Crystal	Space group	System	Theory	Remark	Result
Y3Ge2Sb4Ru6	Pc, no. 7	-	ML-DFT (r2SCAN)	-	bulk modulus 135 GPa
Fe(111) deposited on NiMnSb(111)	-	-	ML-r2SCAN+rVV10	this method failed a lab check	work of separation 4.14 J/m²
V2Ba3S8	R-3m, no. 166	-	ML-hybrid DFT (HSE06)	-	predicted band gap 2.12 eV
AlY2CaO5I	P4/nmm, no. 129	-	ML-hybrid DFT (HSE06)	-	predicted band gap 4.21 eV
TeWO6	P4, no. 75	-	ML-r2SCAN+U	-	shear modulus 102 GPa
BiRhTi	F-43m, no. 216	-	ML-DFT (r2SCAN)	-	predicted band gap 0.94 eV
Mo2InO7F	P2/c, no. 13	neutral vacancy on the fluorine sublattice, F-rich	ML-r2SCAN+rVV10	-	formation energy 4.36 eV
amorphous Sn70Ga22Co8 oxide	-	-	ML-r2SCAN+rVV10	a learned potential made the glass	density 6.32 g/cm³